Predictions of a model fitted to DFT for materials that may not exist (not first-principles results):

ML-r2SCAN+rVV10 predicts that Cd₂Cu₇Ge₉Rh₃S₂₈ (space group No. 31) has an electron effective mass m* of 1.19 m_0.
ML-DFT (r2SCAN) gives Li₂O₄SrTh (space group No. 143) an electron effective mass m* of 0.85 m_0.
ML-DFT (r2SCAN) predicts that Ba₂N₈Si₅ (space group No. 14) has an electron effective mass m* of 1.07 m_0.
ML-DFT (r2SCAN) gives CsCuF₆Fe (space group No. 62) an electron effective mass m* of 12.6 m_0.
ML-r2SCAN+U predicts that CrHfO₆Ti (space group No. 102) has an electron effective mass m* of 4.9 m_0.
ML-r2SCAN+rVV10 predicts that Sn₂H₈C₆N₂O (space group No. 2) has an electron effective mass m* of 2.12 m_0.
ML-r2SCAN+rVV10 predicts that Br₉Fr₅Rh₂S₄ (space group No. 71) has an electron effective mass m* of 2.9 m_0.
ML-r2SCAN+rVV10 predicts that HfK₂S₃ (space group No. 12) has an electron effective mass m* of 0.97 m_0.
ML-r2SCAN+rVV10 predicts that C₂₀H₂₀MnAs₂O₈ (space group No. 2) has an electron effective mass m* of 5.3 m_0.
ML-DFT (r2SCAN) predicts that ScGeH₃CO₃ (space group No. 148) has an electron effective mass m* of 2.58 m_0.
ML-r2SCAN+rVV10 predicts that C30H30Mg2N2O16 (space group P-1) has an electron effective mass m* of 7.8 m_0.
ML-DFT (r2SCAN) predicts that F₆K₂MgZn (space group No. 123) has an electron effective mass m* of 0.55 m_0.